Rough figures, taken from calculations and perturbed at random

approximate HSE gives Zn on Sn's site next to Zn on Sn's site in rutile SnO2 [P42/mnm] (remark: the host may rearrange around Zn_Sn–Zn_Sn(-1); the host may rearrange around Zn_Sn–Zn_Sn(-2)) a (2−/1−) CTL above the VBM of 1.69 eV.
approximate HSE gives a N vacancy defect adjacent to a C dopant on a N site in hexagonal boron nitride (remark: C_N–v_N(0) has rearranged away from the named sites) a (0/1+) CTL above the VBM of 0.9 eV.
approximate HSE predicts that a H interstitial defect adjacent to a F interstitial defect in m-zirconium oxide (remark: F_i–H_i can rearrange into a lower defect) has a (0/1+) CTL above the VBM of 0.9 eV.
approximate HSE gives a C dopant on a S site in 2H-molybdenum(IV) sulfide a (1−/0) CTL above the VBM of 0.72 eV.
approximate HSE predicts that F on O's site next to F on O's site in α-quartz GeO2 [P3121] has a (2−/0) CTL above the VBM of 5.42 eV.
approximate HSE predicts that an O vacancy defect adjacent to a Sr dopant on a La site in hexagonal lanthanum(III) oxide [P-3m1] has a (0/1+) CTL above the VBM of 3.82 eV.
approximate HSE predicts that a Li interstitial defect adjacent to a Lu dopant on a Hf site in m-hafnium dioxide (remark: some electrons of Lu_Hf–Li_i(-1) may be the host's own; some electrons of Lu_Hf–Li_i(-2) may be the host's own) has a (2−/1−) CTL above the VBM of 5.87 eV.
approximate HSE predicts that an Al vacancy defect in theta-aluminium oxide (remark: v_Al(-3) may not be converged) has a (3−/2−) CTL above the VBM of 2.53 eV.
approximate HSE gives a H interstitial defect adjacent to a S dopant on an O site in alpha-quartz silicon(IV) oxide [P3_221] a (1−/1+) CTL above the VBM of 4.9 eV.
approximate HSE predicts that a C dopant on an O site adjacent to an Al dopant on a Ga site in β-gallia [C2/m] (remark: Al_Ga–C_O(+4) has rearranged away from the named sites; Al_Ga–C_O(+2) has rearranged away from the named sites; the host may rearrange around Al_Ga–C_O(+2)) has a (2+/4+) CTL above the VBM of 2.68 eV.